Estimated by a model fitted to DFT

We ran ML-estimated HSE06 on W at the Hf position complexed with La at the Hf position (WHf–LaHf) in hafnium oxide (HfO2) (#29) and found that its pairing energy for La_Hf^{×} + W_Hf^{••} -> (La_Hf–W_Hf)^{••} (isolated defects minus complex) is 0.31 eV.
When a missing O atom complexed with Sc at the Si position (VO–ScSi) in sinoite (disilicon dinitride oxide) is calculated with ML-estimated HSE06 (remark: shallow levels aren't counted), the (1−/1+) transition level above the valence band is 2.44 eV.